Crystal & Space group & Functional & Result \\
\hline
gadolinium aluminate (GdAlO3) & Pnma & ML-HSE06, on the structure from r2SCAN & electronic permittivity in HSE06 3.87 \\
HfTaN3 & C2/m & ML-r2SCAN & electronic permittivity by r2SCAN 9.2 \\
GaCrTeO6 & P42nm & ML-HSE06 & electronic permittivity 4.28 \\
CdInSbS & P-1 & ML-r2SCAN & electronic permittivity by r2SCAN 9.8 \\
BaNb3ZnGa15O31 & Pn-3m & ML-r2SCAN & electronic permittivity 4.40 \\
LaPaO4 & Cc & ML-r2SCANh & electronic permittivity 4.69 \\
ScInCrF6 & C2 & ML-r2SCAN+U and PBEsol+U & electronic permittivity 2.72 \\
YLuGe6N6 & P-1 & ML-r2SCAN & electronic permittivity by r2SCAN 9.0 \\
CaTe & Cmcm & ML-HSE06, on the structure from rev-vdW-DF2 & electronic permittivity in HSE06 6.17 \\
lithium gallium selenide (LiGaSe2) & I-42d & ML-r2SCAN and r2SCAN+rVV10 & electronic permittivity 5.36 \\
K2MnGeF6 & R-3 & ML-r2SCAN+U and HSE06 & electronic permittivity 2.44 \\
Sr3ZrHf2N6 & Cmc21 & ML-r2SCANh & electronic permittivity 6.21 \\
SrMg2Si4Sn2O15 & P1 & ML-r2SCAN & electronic permittivity by r2SCAN 2.94 \\
ZnAg2Sb3Te6Pb3Se3 & P-1 & ML-r2SCAN & electronic permittivity by r2SCAN 19.8 \\
PbNi4O8 & R-3m & ML-HSE06 & electronic permittivity 6.96 \\
SrCaMg3F10 & P-3m1 & ML-r2SCAN & electronic permittivity by r2SCAN 2.04 \\
ZnInSbTe & Pmn21 & ML-r2SCAN & electronic permittivity by r2SCAN 10.7 \\
Rb2Ca(TeO3)2 & R-3m & ML-r2SCAN & electronic permittivity by r2SCAN 3.04 \\
Gd(SH)S & P63/mmc & ML-r2SCAN & electronic permittivity by r2SCAN 4.88 \\
Cs2NaMnF6 & I4/mmm & ML-r2SCAN+U and HSE06 & electronic permittivity 2.28 \\
CuPd2F6 & C2/c & ML-HSE06 & electronic permittivity 3.10 \\
zinc orthotellurate (Zn3TeO6) & R-3 & ML-HSE06 & electronic permittivity 3.77 \\
NaNdMg2Se4 & R-3m & ML-r2SCAN and r2SCAN+rVV10 & electronic permittivity 5.66 \\
Mg3CdTeSeS2 & Cm & ML-r2SCAN & electronic permittivity by r2SCAN 4.74 \\
CsScZnS3 & Cmcm & ML-HSE06 & electronic permittivity 4.70 \\
NH4Na2Tl3Be2InAlF14 & P1 & ML-r2SCAN & electronic permittivity by r2SCAN 2.57 \\
NaAsVF6 & P42mc & ML-PBEsol+U, on the structure from r2SCAN+U & electronic permittivity 2.44 \\
ordered Na0.5Li0.5AgI2 & P41 & ML-HSE06 & electronic permittivity 3.90 \\
InCrSe3 & Cmc21 & ML-r2SCAN and r2SCAN+rVV10 & electronic permittivity 9.7 \\
LiTl2ZnScTe4 & R3m & ML-HSE06 & electronic permittivity 9.4 \\
Y2CoSe2O2 & P212121 & ML-r2SCAN and r2SCAN+rVV10 & electronic permittivity 6.43 \\
Ho2TiO5 & Pnma & ML-HSE06 & electronic permittivity 3.91 \\